Estimates, from a fitted model

Columns: ML-estimated bandgap [electron-volts]; ML-estimated highest optical phonon frequency [cm⁻¹]
Hg3La2Li3P5 = 0.70 355
Co3BP0.6As0.4O7 = 3.41 1346
Mg0.25Ca0.75Nb2O6 = 3.92 885
Ho2HfTe5 = 0.28 180
Cs2Mg0.99Hg0.01Ge3Se8 = 2.12 360
CrCa2O5 = 2.06 926
ZnS0.2O0.8 = 2.90 540
Bi2ScPO7 = 3.38 1016
CrAg3Se3 = 0.79 268
BiMg3N = 0.64 410
Ba2NiW0.3Te0.7O6 = 3.12 779
CuMnSeF = 2.23 327
V2Zn3H8O12 = 3.38 2574
FeGa1.4Al1.6 = 0.28 399
trigonal Cs0.97Rb0.03Ta3Se2O12 (space group P-3m1, No. 164) = 3.91 984
In2Rb2SeS3 = 2.96 341
tetragonal CeS0.95Se0.05F (space group P4/nmm, No. 129) = 2.03 339
Rh6Ga32S21 = 1.73 351
AuCsSe5 = 1.59 262
Sb2Se2.65S0.35 = 1.18 259
Ba0.95Sr0.05S = 3.75 193
Ba3Ta2BePtO11 = 2.65 889
HgCsAsS4 = 2.55 442
Y3Ag5Se7 = 1.49 199